antifluorite sodium telluride (110)/cubic zinc selenide (110) heterointerface
functional: ML-r²SCAN+rVV10 with HSE06 band edges
E<sub>v</sub>(Na<sub>2</sub>Te) - E<sub>v</sub>(ZnSe): -0.07 eV